According to ML-r2SCAN+U shifted to the HSE06 gap, InMn2As2F16 (No. 15) has a predicted onset above band gap of 0.666 eV.
At the ML-r2SCAN shifted to the HSE06 gap level, La2Mg2CoO7 (Pnma) shows a predicted onset above band gap of 0.159 eV.
According to ML-r2SCAN shifted to the HSE06 gap, B2Al4O10 (No. 58) has a predicted onset above band gap of 0.235 eV.
At the ML-r2SCAN+rVV10 shifted to the HSE06 gap level, SrKP (No. 129) shows a predicted onset above band gap of 0.344 eV.
At the ML-r2SCAN shifted to the HSE06 gap level, In2CaF8 (No. 25) shows a predicted onset above band gap of 0.326 eV.
At the ML-r2SCAN+rVV10 shifted to the HSE06 gap level, AcRbCs2H6 (No. 12) shows a predicted onset above band gap of 0.200 eV.
According to ML-r2SCAN shifted to the HSE06 gap, TiCaTeO6 (No. 163) has a predicted onset above band gap of 0.276 eV.
At the ML-r2SCAN+rVV10 shifted to the HSE06 gap level, Ce4Ca3SrRb8Te16 (No. 2) shows a predicted onset above band gap of 0.118 eV.
According to ML-r2SCAN+rVV10 shifted to the HSE06 gap, H12Se11NO2F3 (No. 5) has a predicted onset above band gap of 0.119 eV.
At the ML-r2SCAN+U shifted to the HSE06 gap level, SrAcSbO4 (I4mm) shows a predicted onset above band gap of 0.357 eV.
According to ML-r2SCAN+rVV10 shifted to the HSE06 gap, Bi8H17Cl4N3O4Sn (No. 46) has a predicted onset above band gap of 0.191 eV.
At the ML-r2SCAN shifted to the HSE06 gap + SOC level, Ba2RbH5 (No. 141) shows a predicted onset above band gap of 0.243 eV.
According to ML-r2SCAN shifted to the HSE06 gap, RhAg2InCa2F12 (No. 1) has a predicted onset above band gap of 0.135 eV.
According to ML-r2SCAN+rVV10 shifted to the HSE06 gap, C20H32Ag2N6O6P2 (P-1) has a predicted onset above band gap of 0.098 eV.
According to ML-r2SCAN+rVV10 shifted to the HSE06 gap, C4H7BrN2Na2O4S (No. 74) has a predicted onset above band gap of 0.082 eV.
At the ML-r2SCAN shifted to the HSE06 gap level, IrCuSr3O6 (No. 43) shows a predicted onset above band gap of 0.066 eV.
According to ML-r2SCAN shifted to the HSE06 gap, OsAs2 (Pnnm) has a predicted onset above band gap of 0.413 eV.
According to ML-r2SCAN+U shifted to the HSE06 gap, CaYb4Cr6O21 (Pm) has a predicted onset above band gap of 0.012 eV.
According to ML-r2SCAN+rVV10 shifted to the HSE06 gap, Ge9H7ICl3N3 (No. 4) has a predicted onset above band gap of 0.120 eV.
According to ML-r2SCAN+rVV10 shifted to the HSE06 gap, Pb14H10Cl2Br2 (P21/c) has a predicted onset above band gap of 0.361 eV.
According to ML-r2SCAN shifted to the HSE06 gap, LiBiOSe (P4/nmm) has a predicted onset above band gap of 0.107 eV.
At the ML-r2SCAN shifted to the HSE06 gap level, Na4Po3TeSO13 (No. 10) shows a predicted onset above band gap of 0.303 eV.
According to ML-r2SCAN shifted to the HSE06 gap + SOC, sodium orthotantalate (No. 139) has a predicted onset above band gap of 0.899 eV.
According to ML-r2SCAN shifted to the HSE06 gap, LiMg3H7 (No. 194) has a predicted onset above band gap of 0.735 eV.
According to ML-r2SCAN shifted to the HSE06 gap, La6SnGeWO14 (No. 143) has a predicted onset above band gap of 0.135 eV.
At the ML-r2SCAN+rVV10 shifted to the HSE06 gap level, PbOBr2 (No. 156) shows a predicted onset above band gap of 0.241 eV.
At the ML-r2SCAN shifted to the HSE06 gap level, sodium gallate (No. 71) shows a predicted onset above band gap of 0.213 eV.
At the ML-r2SCAN+rVV10 shifted to the HSE06 gap level, C9H11ClP4 (No. 2) shows a predicted onset above band gap of 0.070 eV.
At the ML-r2SCAN shifted to the HSE06 gap level, Mg9SrBa2O12 (No. 190) shows a predicted onset above band gap of 0.358 eV.
According to ML-r2SCAN+rVV10 shifted to the HSE06 gap, Ce3SeBr3Cl4 (No. 156) has a predicted onset above band gap of 0.120 eV.
At the ML-r2SCAN+U shifted to the HSE06 gap level, La3PaO6 (P1) shows a predicted onset above band gap of 0.131 eV.
At the ML-r2SCAN+U shifted to the HSE06 gap level, Rb2RuF7 (C2/c) shows a predicted onset above band gap of 0.134 eV.